These calculated values have been blurred a little, so none is exact

{"compound": "baddeleyite-type HfO₂", "system": "complex formed by a tin atom occupying a hafnium lattice site and a strontium atom occupying a hafnium lattice site", "method": "approximate HSE", "complex binding energy for Fermi level in the middle of the gap (positive means attraction) [eV]": 0.19}